Surrogate-model predictions

Q: What does ML-HSE06 give for substitutional Cr on the Si sublattice diffusing with a Si vacancy in charge state +2 in SiC [F-43m] (3C)?
A: The migration energy is 6.44 eV.

Q: What does ML-estimated HSE06 give for a nearest-neighbor pair of Sn on the Ti site and substitutional P on the Ti sublattice in rutile TiO2 (remark: shallow levels aren't counted)?
A: The location of ε(+1/-1) above the valence band edge is 3.06 eV.

Task: estimate the estimated HSE06 result for a nearest-neighbor pair of Se at a N site and Li at a Ga site in α-GaN.
Answer: binding energy (positive if they attract) (Fermi level at the valence band's top) 1.28 eV

Task: estimate the ML-predicted HSE06 result for the Ba-on-Zr substitution and substitutional Nb on the Zr site on neighbouring sites in monoclinic ZrO2.
Answer: neutral-state association energy 2.58 eV